# Machine-learning estimates for real and hypothetical materials (not first-principles results)

[ML-r2SCAN+rVV10] Cr (110)/LaOCl (001) (matlockite type) stack (remark: this method failed a lab check): work of separation W_sep = 0.7 J m⁻²
[an ML model of a dielectric-dependent hybrid+SOC] junction between β-AlIn₀.₂₅Ga₀.₇₅O₃ and β-Ga₂O₃ on β-Al₁.₂₅Ga₀.₇₅O₃(001) (remark: this method failed a lab check): VBO (β-AlIn₀.₂₅Ga₀.₇₅O₃ − β-Ga₂O₃) = -0.1 eV